At the ML-r²SCAN with HSE06 band edges level, silver at the lithium position (AgLi) in Li₄SrP₂ (R3̄m) (remark: further charges may be stable) shows a transition level above valence band (+1/0) of 0.09 eV.
At the ML-r²SCAN+D3 level, melt-quenched amorphous Ga₈Ge₂₉Se₅₀Si₁₃ (remark: a learned potential made the glass) shows a predicted gap without tail states of 1.59 eV.